{"compound": "V2NH", "space_group": "Pm-3m", "method": "ML-r2SCAN, quasi-harmonic to first order", "r²SCAN orientation-averaged coefficient of linear thermal expansion at room temperature [ppm/°C]": 7.3}
{"compound": "Sn3PdBa", "space_group": "I4mm", "method": "ML-r2SCAN+rVV10, quasi-harmonic to first order", "r²SCAN orientation-averaged coefficient of linear thermal expansion at room temperature [ppm/°C]": 14.0}
{"compound": "PbMoO3", "space_group": "P21/c", "method": "ML-r2SCAN+U", "average linear thermal expansion coefficient at room temperature [ppm/°C]": 7.1}
{"compound": "Ag8Ba7GeP8", "space_group": "P63/mmc", "method": "ML-r²SCAN", "average linear thermal expansion coefficient at room temperature [ppm/°C]": 16.5}
{"compound": "ErHSe", "space_group": "Cc", "method": "ML-r²SCAN", "average linear thermal expansion coefficient at room temperature [ppm/°C]": 10.5}
{"compound": "Pt5IrNd3Se16", "space_group": "Immm", "method": "ML-r2SCAN, quasi-harmonic to first order", "r²SCAN orientation-averaged coefficient of linear thermal expansion at room temperature [ppm/°C]": 7.5}
{"compound": "Hg2CdAl6O12", "space_group": "R32", "method": "ML-r2SCAN, quasi-harmonic to first order", "r²SCAN orientation-averaged coefficient of linear thermal expansion at room temperature [ppm/°C]": 5.8}
{"compound": "MoO3 (molybdenum trioxide)", "space_group": "P-1", "method": "ML-r²SCAN", "average linear thermal expansion coefficient at room temperature [ppm/°C]": 15.0}
{"compound": "V2WMn", "space_group": "Fm-3m", "method": "ML-r2SCAN, quasi-harmonic to first order", "r²SCAN orientation-averaged coefficient of linear thermal expansion at room temperature [ppm/°C]": 7.8}
{"compound": "Ac2SiO5", "space_group": "Pm", "method": "ML-r²SCAN", "average linear thermal expansion coefficient at room temperature [ppm/°C]": 6.9}
{"compound": "Th4Ge3N2", "space_group": "C2/m", "method": "ML-r²SCAN", "average linear thermal expansion coefficient at room temperature [ppm/°C]": 8.5}
{"compound": "ScNbFe3Co", "space_group": "P213", "method": "ML-r2SCAN, quasi-harmonic to first order", "r²SCAN orientation-averaged coefficient of linear thermal expansion at room temperature [ppm/°C]": 9.0}